Surrogate-model predictions

surrogate r2SCAN+rVV10 predicts that Pd₃S (110) on a Mn₂Au (103) substrate has a W_sep of 2.83 J/m^2. surrogate r2SCAN+rVV10 predicts that Cu₃Al (001) on a Pt₂Si (112) substrate has a W_sep of 2.96 J/m^2. surrogate r2SCAN+rVV10 predicts that Fm-3m CoSi2(110) on Fm-3m MgS(100) (remark: this method failed a lab check: work of separation) has a W_sep of 0.72 J/m^2. surrogate r2SCAN+rVV10 predicts that hexagonal La (0001) on a La₂O₂S (0001) substrate (remark: this method failed a lab check: work of separation) has a W_sep of 1.29 J/m^2. surrogate r2SCAN+rVV10 predicts that P4/mmm Ba2Nb5O9(001) on Cmcm LaRh(111) has a W_sep of 2.09 J/m^2. surrogate r2SCAN+rVV10 gives rock-salt NbN (100) on a Sr₂Sn (001) substrate (remark: this method failed a lab check: work of separation) a W_sep of 1.01 J/m^2. surrogate r2SCAN+rVV10 gives Cmce Ga(001) on Pm-3m CoAl(100) a W_sep of 4.9 J/m^2. surrogate r2SCAN+rVV10 predicts that YPt₂ (100) on a Ta (100) substrate has a W_sep of 4.39 J/m^2. surrogate r2SCAN+rVV10 gives I4/mcm CuAl2(211) on R-3m CuGaO2(01-12) (remark: this method failed a lab check: work of separation) a W_sep of 1.27 J/m^2. surrogate r2SCAN+rVV10 predicts that Rh (111)/Nb-terminated 211 MAX-type Nb₂AlC (0001) (remark: this method has passed no lab check, and failed one on pairs that react) has a W_sep of 6.07 J/m^2. surrogate r2SCAN+rVV10 gives Cu₂ZnGeSe₄ (001) on a PbClF (001) substrate a W_sep of 0.42 J/m^2. surrogate r2SCAN+rVV10 gives Ag₂SeO₄ (111) on a CrSBr (001) substrate a W_sep of 0.3 J/m^2.